ML estimates for materials that may not exist (not first-principles results):

According to ML-r2SCAN meta-GGA, monoclinic BiFeCa4 (C2/c, #15) has an elastic tensor component C11 of 48 GPa.
According to ML-r2SCAN meta-GGA, kojonenite (SnPd7Te2) has an elastic tensor component C11 of 163 GPa.